Q: What does ML-r2SCAN+rVV10 give for amorphous tantalum aluminum germanium oxide (Ta₀.₇₂Al₀.₂Ge₀.₀₈O₂.₂₆) (remark: a learned potential made the glass)?
A: The mean coordination of the cations is 5.2.

Q: What does ML-r2SCAN+rVV10 give for amorphous indium aluminum tin zinc oxide (In₀.₃₉Al₀.₃₁Sn₀.₁₈Zn₀.₁₂O₁.₅₃) (remark: a learned potential made the glass)?
A: The mean coordination of the cations is 5.2.

Q: What does ML-r2SCAN+rVV10 give for amorphous yttrium titanium zirconium oxide (Y₀.₅₅Ti₀.₂₅Zr₀.₂O₁.₇₂₅) (remark: a learned potential made the glass)?
A: The mean coordination of the cations is 6.3.

Q: What does ML-r2SCAN+rVV10 give for amorphous Ge50Ta50 oxynitride with 5% N (remark: a learned potential made the glass)?
A: The mean coordination of the cations is 4.9.

Task: estimate the ML-r2SCAN+rVV10 result for amorphous titanium aluminum oxide (Ti₀.₅Al₀.₅O₁.₇₅) (remark: a learned potential made the glass).
Answer: mean coordination of the cations 5.2

Task: estimate the ML-r2SCAN+rVV10 result for amorphous Ge49Si34Ti10Bi7 oxide (remark: a learned potential made the glass).
Answer: mean coordination of the cations 4.1

Q: What does ML-r2SCAN+rVV10 give for amorphous Si57Al40B3 oxynitride with 58% N (remark: a learned potential made the glass)?
A: The mean coordination of the cations is 4.1.

Q: What does ML-r2SCAN+rVV10 give for amorphous In27Ga26Sn24Zn23 oxide (remark: a learned potential made the glass)?
A: The mean coordination of the cations is 5.1.

Q: What does ML-r2SCAN+rVV10 give for amorphous (Y₀.₆₇Ga₀.₃₃)₂O₃ (remark: a learned potential made the glass)?
A: The mean coordination of the cations is 5.7.

Q: What does ML-r2SCAN+rVV10 give for amorphous Nb-Mg-O (cation ratio Nb:Mg = 98:2) (remark: a learned potential made the glass)?
A: The mean coordination of the cations is 5.5.

Q: What does ML-r2SCAN+rVV10 give for amorphous titanium lanthanum zirconium oxide (Ti₀.₇₄La₀.₁₈Zr₀.₀₈O₁.₉₁) (remark: a learned potential made the glass)?
A: The mean coordination of the cations is 6.1.

Q: What does ML-r2SCAN+rVV10 give for amorphous Zn₃₈.₇Al₁₃.₆O₂₄.₈N₂₂.₉ (remark: a learned potential made the glass)?
A: The mean coordination of the cations is 4.0.